Machine-learning estimates, not calculations

formula, case, functional, binding energy (positive if they attract) (between neutral defects) [eV]
monoclinic HfO2, Te on O's site next to interstitial Co, surrogate HSE06, 0.57